Values estimated by a neural network:

Task: estimate the ML-r2SCAN+rVV10 result for the Na (110)/Li$_2$SiO$_3$ (100) (lithium metasilicate type) interface (remark: this method failed a lab check).
Answer: work of separation 0.26 J/m²

Q: What does ML-r2SCAN+rVV10 give for the Ti (0001)/MgB-terminated MgB$_2$ (10$\bar{1}$4) (aluminium diboride type) interface (remark: this method failed a lab check)?
A: The work of separation is 3.75 J/m².

Task: estimate the ML-r2SCAN+rVV10 result for the CoAl (110)/MgO (001) (rock salt type) interface (remark: this method failed a lab check).
Answer: work of separation 0.69 J/m²

Task: estimate the ML-r2SCAN+rVV10 result for Mg(0001) on Ca-ended CaSnO3(010) (orthorhombic perovskite structure) (remark: this method failed a lab check).
Answer: work of separation 0.92 J/m²

Q: What does ML-r2SCAN+rVV10 give for Pb(111) on Ti-ended Ti2AlC(0001) (211 MAX structure) (remark: this method failed a lab check)?
A: The work of separation is 2.79 J/m².

Task: estimate the ML-r2SCAN+rVV10 result for the CoAl (110)/WSi$_2$ (001) (molybdenum disilicide type) interface (remark: this method failed a lab check).
Answer: work of separation 3.75 J/m²

Task: estimate the ML-r2SCAN+rVV10 result for TiAl(101) on BaO-ended BaTiO3(001) (cubic perovskite structure) (remark: this method failed a lab check).
Answer: work of separation 0.96 J/m²

Q: What does ML-r2SCAN+rVV10 give for the Sn (100)/ZnTiO$_3$ (0001) (ilmenite type) interface (remark: this method failed a lab check)?
A: The work of separation is 0.69 J/m².

Q: What does ML-r2SCAN+rVV10 give for Ta(110) on LiYF4(112) (scheelite structure) (remark: this method failed a lab check)?
A: The work of separation is 0.77 J/m².

Q: What does ML-r2SCAN+rVV10 give for the Ca (001)/Ti$_2$N (110) (anti-rutile type) interface (remark: this method failed a lab check)?
A: The work of separation is 1.76 J/m².

Task: estimate the ML-r2SCAN+rVV10 result for the Ni (001)/SnO$_2$ (110) (rutile type) interface (remark: this method failed a lab check).
Answer: work of separation 2.15 J/m²

Q: What does ML-r2SCAN+rVV10 give for the Sn (100)/LiF (110) (rock salt type) interface (remark: this method failed a lab check)?
A: The work of separation is 0.34 J/m².

Task: estimate the ML-r2SCAN+rVV10 result for the Cr (110)/B-terminated Ta$_2$B (001) (CuAl2 type) interface (remark: this method failed a lab check).
Answer: work of separation 4.84 J/m²

Q: What does ML-r2SCAN+rVV10 give for the Ru (0001)/Pd$_2$Si (0001) (Fe2P type) interface (remark: this method failed a lab check)?
A: The work of separation is 3.68 J/m².

Q: What does ML-r2SCAN+rVV10 give for Ir(111) on Al-ended Ta2AlC(0001) (211 MAX structure) (remark: this method failed a lab check)?
A: The work of separation is 5.11 J/m².

Q: What does ML-r2SCAN+rVV10 give for Bi(0001) on B-ended VB2(0001) (aluminium diboride structure) (remark: this method failed a lab check)?
A: The work of separation is 1.02 J/m².

Task: estimate the ML-r2SCAN+rVV10 result for the Ir (111)/MoC (10$\bar{1}$0) (tungsten carbide type) interface (remark: this method failed a lab check).
Answer: work of separation 5.09 J/m²

Task: estimate the ML-r2SCAN+rVV10 result for the Sn (100)/TiB (210) (FeB type) interface (remark: this method failed a lab check).
Answer: work of separation 2.21 J/m²

Q: What does ML-r2SCAN+rVV10 give for the Cd (0001)/SiO$_2$ (111) (α-cristobalite structure) interface (remark: this method failed a lab check)?
A: The work of separation is 0.45 J/m².

Q: What does ML-r2SCAN+rVV10 give for the Cu (111)/InTaO$_4$ (010) (wolframite type) interface (remark: this method failed a lab check)?
A: The work of separation is 1.31 J/m².

Q: What does ML-r2SCAN+rVV10 give for the Y (0001)/HfC (001) (rock salt type) interface (remark: this method failed a lab check)?
A: The work of separation is 2.56 J/m².

Task: estimate the ML-r2SCAN+rVV10 result for Ni(111) on NbC(001) (rock salt structure) (remark: this method failed a lab check).
Answer: work of separation 3.26 J/m²

Q: What does ML-r2SCAN+rVV10 give for the Sn (100)/NaTaO$_3$ (001) (orthorhombic perovskite type) interface (remark: this method failed a lab check)?
A: The work of separation is 0.53 J/m².

Q: What does ML-r2SCAN+rVV10 give for CuZn(110) on YB6(111) (calcium hexaboride structure) (remark: this method failed a lab check)?
A: The work of separation is 1.73 J/m².

Q: What does ML-r2SCAN+rVV10 give for the V (110)/VN (001) (rock salt type) interface (remark: this method failed a lab check)?
A: The work of separation is 3.66 J/m².

Q: What does ML-r2SCAN+rVV10 give for TiN(001) on Al-ended AlB2(10−14) (aluminium diboride structure) (remark: this method failed a lab check)?
A: The work of separation is 1.59 J/m².

Task: estimate the ML-r2SCAN+rVV10 result for the Ni (111)/Ti-terminated Ti$_5$Si$_3$ (10$\bar{1}$1) (Mn5Si3 type) interface (remark: this method failed a lab check).
Answer: work of separation 4.28 J/m²

Task: estimate the ML-r2SCAN+rVV10 result for the RuAl (110)/NiSi$_2$ (111) (fluorite type) interface (remark: this method failed a lab check).
Answer: work of separation 3.46 J/m²

Task: estimate the ML-r2SCAN+rVV10 result for TiN(001) on Sr-ended SrSnO3(010) (orthorhombic perovskite structure) (remark: this method failed a lab check).
Answer: work of separation 0.91 J/m²

Q: What does ML-r2SCAN+rVV10 give for the Sr (111)/Y-terminated YB$_2$ (11$\bar{2}$1) (aluminium diboride type) interface (remark: this method failed a lab check)?
A: The work of separation is 1.25 J/m².

Q: What does ML-r2SCAN+rVV10 give for the Pb (001)/Ta$_3$N$_5$ (110) (pseudobrookite type) interface (remark: this method failed a lab check)?
A: The work of separation is 0.62 J/m².

Task: estimate the ML-r2SCAN+rVV10 result for the RuAl (110)/Ta-terminated TaN (10$\bar{1}$1) (tungsten carbide structure) interface (remark: this method failed a lab check).
Answer: work of separation 4.44 J/m²